These calculated values have been blurred a little, so none is exact.

For a system consisting of a nearest-neighbor Sr_La–V_O pair in rhombohedral LaAlO3 (R-3c, #167), the approximate HSE binding energy (positive if they attract) (Fermi level at mid-gap) is about 0.3 eV.
Modelling a nearest-neighbor S_O–W_Hf pair in monoclinic HfO2 (P21/c, #14) (remark: S_O–W_Hf(+6) may not be converged; the host may rearrange around S_O–W_Hf(+6); a level of S_O–W_Hf may be missing) with approximate r²SCAN, one finds that the metastable transition level above valence band (+7/+6) is -0.80 eV.
Approximate r2SCAN with HSE06 band edges | MoSi2 on Si(001), with segregated Pt (remark: this method failed its lab check) | electron barrier | about 0.6 eV
The approximate r²SCAN functional places the lowest energy found relative to the nearest pair (charge +1, 4.76 Å apart) for a nearest-neighbor N_O–V_O pair in rutile SnO2 (P42/mnm, #136) at about 0.89 eV.
Property: metastable transition level above valence band (+1/0); system: a nearest-neighbor Sn_Ga–V_In pair in InGaZnO4 (indium gallium zinc oxide) (P2/m, #10, ordered alloy) (remark: the host may rearrange around Sn_Ga–v_In(+1); Sn_Ga–v_In(0) can rearrange into a lower defect; Sn_Ga–v_In can rearrange into a lower defect); approximate r²SCAN value: -0.14 eV.
The approximate r²SCAN value of the partition energy (inside Si less inside Si0.75Ge0.25) for Li as an interstitial at the interface of Si on Si0.75Ge0.25(001) (1.66×10¹⁴ per cm²) (remark: the alloy is an ordered stand-in) is 0.14 eV.
The approximate r2SCAN (VASP, relaxed) result for the segregation energy from the bulk of P for Si in plane 3 (site 4, with 4 Si as neighbours) at a contact of amorphous Ti0.50Si0.50 on Si, sample 17 is about 0.0 eV.
